This document contains no calculations or measurements, only machine-learned estimates of what each named method would give. Some random noise has been added.

For reference, the ML-predicted HSE06 binding energy for a pair of adjacent defects in Si comprising substitutional Ag and Y at a site normally held by Si (remark: all defects neutral) is 2.12 eV.
Density functional theory with ML-predicted HSE06 puts the binding energy for C on the Si sublattice next to Ca occupying one Si site in SiGe (F-43m) (remark: all defects neutral) at 0.25 eV.
Applied to the first-neighbour pair formed by an empty Si lattice site and Br on the Si sublattice in SiGe, ordered as zinc blende (the real alloy is random) (remark: all defects neutral), ML-predicted HSE06 gives the defect-defect binding energy as 2.42 eV.
For an extra Nb atom between lattice sites paired with Al at an interstitial site at nearest-neighbour distance in Ge (Fd-3m), we find the ML-predicted HSE06 pair binding strength (energy by which the neutral pair lies below its separate neutral constituents) to be 1.1 eV.
The predicted binding energy (energy released when two neutral defects form a neutral pair) for a single Nb interstitial directly beside one Be atom in place of a host Si atom in silicon, using ML-predicted HSE06, is 2.4 eV.
For substitutional Cr on the Si site as a nearest neighbour of interstitial Ru in silicon (remark: all defects neutral), the pairwise binding energy at the ML-predicted HSE06 level of theory is 2.0 eV.
Evaluating the sequential binding energy (energy with which the preformed neutral cluster holds one further neutral interstitial) for an extra Pd atom between lattice sites bound to the vacancy-centred C3V cluster in silicon with ML-predicted HSE06 gives 3.1 eV.
For the complex formed when an interstitial vanadium atom joins a vacancy whose nearest neighbours include three Zn in Si (remark: all defects neutral), we find the ML-predicted HSE06 incremental interstitial binding energy to be about 2.2 eV.
Next is a complex of Se substituting for Ge and one Sc atom in place of a host Ge atom at nearest-neighbour separation in SiGe, ordered as zinc blende (the real alloy is random), where ML-predicted HSE06 puts the pair binding energy (energy of the isolated neutral defects minus that of the neutral pair) at 1.0 eV.
The pair binding energy (neutral charge states, negative if unbound) that ML-predicted HSE06 assigns to the nearest-neighbour pair of one F atom in an interstitial position and the Br-on-Si substitution in Si is 2.38 eV.
The ML-predicted HSE06 result for the neutral-pair binding energy (positive when the pair is more stable than its separate neutral parts) of a pair of adjacent defects in silicon comprising the Au-on-Si substitution and the Na-on-Si substitution is 1.79 eV.
Note that the ML-predicted HSE06 interstitial-to-cluster binding energy for the defect in Ge (Fd-3m) made by adding one Ni atom in an interstitial position to a cluster of four Mg substituted next to a vacancy (remark: all defects neutral) is about 1.8 eV.
Here the association energy (energy released on pairing, with all species neutral) for germanium with Mn at a site normally held by Ge sitting right next to one Ta atom in an interstitial position is given by ML-predicted HSE06 as 2.8 eV.
The interstitial-to-cluster binding energy that ML-predicted HSE06 assigns to an interstitial Mo atom held at the dopant-decorated vacancy SbV in Si (Fd-3m) (remark: all defects neutral) is 2.8 eV.
We consider the Na interstitial bound to a complex of one vacancy and four S on adjoining lattice sites in germanium, for which the ML-predicted HSE06 attachment energy (one extra neutral interstitial joining a neutral cluster, positive if bound) is 1.7 eV.
For one Pd atom in place of a host Si atom paired with the Re_Si substitutional defect at nearest-neighbour distance in Si (Fd-3m), the binding energy (neutral pair relative to its separate neutral parts, positive if bound) expected from ML-predicted HSE06 is 0.6 eV.
